Neural-network predictions for possibly hypothetical materials (not simulated directly).

According to ML-r2SCAN+rVV10, C16H15NO4S in P-1, no. 2 has an estimated Eg of 2.88 eV.